Surrogate-model predictions for possibly hypothetical materials (not first-principles results).

With ML-r²SCAN+rVV10, we obtain for Ni2InSe3 [P-3m1] an absorptive part of the interband relative permittivity at 1.5 eV of 25.2.

Calculations on Ca2Fe2Al3Sn [Cm, #8] with ML-r2SCAN yield an absorptive part of the interband relative permittivity at 1.5 eV of 20.3.